I4/mmm MoSi2(101) on I-42d AgInTe2(110) | ML-r2SCAN+rVV10 with HSE06 band edges (remark: this method failed a lab check) | n-type SBH -0.13 eV
interface of InGaAs (43.75% In) with GaAsP (37.5% P), pseudomorphic on InP(001) | ML-HSE06 + SOC (remark: this method failed a lab check) | conduction band step from In0.4375Ga0.5625As to GaAs0.625P0.375 0.38 eV